Estimates, from a fitted model

For each compound: ML-estimated incompressibility [GPa]; ML-estimated hardness [GPa]; ML-estimated tensile modulus [GPa]; ML-estimated linear expansion coefficient [10⁻⁶/K]
N₀.₉₉₇₅B₀.₀₀₂₅, 2.25 0.376 3.0 35.3
NiMo2O, 270 7.8 260 9.2
Fe₁.₃₅Mn₁.₆₅Sn₀.₇₅Sb₀.₂₅, 88 4.48 130 17.6
Co0.98Rh0.02S1.33, 106 5.8 140 10.4
Ba2CeO4, 86 5.3 110 10.4
Ga₀.₁₁Fe₀.₈₉O₂H, 133 6.0 160 11.2
Cd₂FeReO₆, 179 7.4 150 8.2
kieserite-type MnH₂SeO₅, 37.4 2.76 54 17.9
AgYF4, 87 2.03 77 17.4
MgCo₃N, 172 7.0 220 11.9
Nd₂Mn₂O₇, 185 11.7 230 8.7
Ba3Ga2Ge2 (Immm), 37.9 2.40 54 16.7
TiBiSe, 60 2.64 80 14.0
InRu₃ (Pm-3m), 212 3.49 180 9.8
Fe₅Ga₂, 139 3.75 160 13.6
K₀.₆₇C₀.₅₁P₀.₄₉, 16.1 1.62 19 31.8
Rb₂MgH₄, 17.8 1.63 32 27.8
Tl2SeCl6, 20.4 0.68 23 36.3
Cd₀.₉₄Fe₀.₀₆Se, 53 1.01 42 4.9
InAg, 68 0.97 52 24.0
SrMo2Al9, 95 5.6 170 11.9
Zn1.92Ti0.988Sn0.052O4, 162 7.9 170 11.2
ClH₄NO₆P₄, 18.0 1.98 27 25.5
SrHfSb3F15, 30.3 2.21 43 21.2